Properties predicted by machine learning for known or invented materials (not simulated directly):

Hg2CoSi2O7 (110) (No. 113) was studied in ML-r²SCAN+U, where its occupied surface-state energy relative to the VBM equals 0.238 eV.
a-Ga-Te (49 at.% Te, balance Ga) was studied in ML-r²SCAN+rVV10 (remark: a learned potential made the glass), where its mean bond distance equals 2.633 Å.
Zn(0001) on LiYF4(112) (scheelite structure) was studied in ML-r²SCAN+rVV10, where its separation between the metal and substrate slabs equals 2.51 Å.
Within ML-r2SCAN meta-GGA, Sn5PdAg4 (No. 123) is found to have an elastic modulus c33 of 102 GPa.
Within ML-r²SCAN+rVV10 with HSE06 band edges, trigonal Pd3P2S8(0001) with a monoclinic TaAs2(20-1) overlayer (remark: this method failed a lab check) is found to have a hole barrier height of 1.82 eV.
KY4F13 (110) (No. 82) (from the bulk band edges) was studied in ML-r2SCAN meta-GGA, where its electron affinity equals 0.89 eV.
Within ML-r²SCAN + spin-orbit coupling, AgIO3 (No. 12) is found to have a valence-band spin-splitting coefficient α of 0.0000 eV Å.
ErTi2Fe2Si4 (No. 129) was studied in ML-r2SCAN meta-GGA, where its compressional wave velocity equals 6.47 km s⁻¹.
CVO2NF2 (I-4) was studied in ML-r2SCAN meta-GGA, where its r2SCAN gap without SOC equals 2.47 eV.
Within ML-HSE06 hybrid DFT, KTcO4 (No. 141) is found to have an estimated direct gap E_g,dir with spin-orbit coupling included of 4.86 eV.
Sr10As2Se7 (No. 14) was studied in ML-r²SCAN+rVV10, where its Pugh ratio (K/G) equals 1.59.
C4H6O7Sr (No. 4) was studied in ML-r²SCAN+rVV10 shifted to the HSE06 gap, where its RI at 589 nm equals 1.59.
Fe6AuMn4 (No. 187) was studied in ML-r2SCAN meta-GGA, where its elastic modulus c33 equals 210 GPa.
Within ML-r²SCAN shifted to the HSE06 gap, K2CuCl2F2 (No. 64) is found to have a lowest photon energy with direct absorption coefficient α_dir ≥ 1 μm⁻¹ of 3.92 eV.
Within ML-r2SCAN meta-GGA, CuPd5S8 (No. 10) is found to have a universal elastic anisotropy index of 0.51.
NaIn(BrO3)4 (P21/c) was studied in ML-r²SCAN+rVV10, where its theoretical minimum κ_L equals 0.706 W/mK.